In place of calculations or measurements, all entries below give a machine-learned model's estimate of what the named method would yield. Some random noise has been added.

Note that the ML-r2SCAN segregation energy (minimum dopant energy over interface sites minus its energy within the semiconductor) for an extra N atom between lattice sites at the boundary between Si(001) and a film of Y2In (remark: an idealized interface) is -3.25 eV.
The ML-HSE06 data give the neutral binding energy (referenced to the two isolated neutral defects, positive if pairing is favoured) for Te on the Ge sublattice and the Ru interstitial side by side in germanium as 1.3 eV.
Evaluating the complex binding energy (sum of the two neutral formation energies minus that of the neutral pair) for As on the Ti sublattice immediately neighbouring Fe substituting for Ti in rutile TiO2 with ML-HSE06 gives 2.82 eV.
For TiAl(101) deposited over F impurities at 5.3e14 cm⁻² on Ta2C(01-12) (anti-CdI2 structure) (remark: this method has passed no lab check, and failed one on pairs that react), ML-r2SCAN+rVV10 gives the work of separation (relaxed, with the impurity staying on whichever surface gives the lower energy) as 1.7 J/m2.
Turning to the W-on-Si substitution and Mn at a site normally held by Ge side by side in SiGe, ordered as zinc blende (the real alloy is random) (remark: all defects neutral), the ML-HSE06 defect-pair binding energy amounts to 1.6 eV.
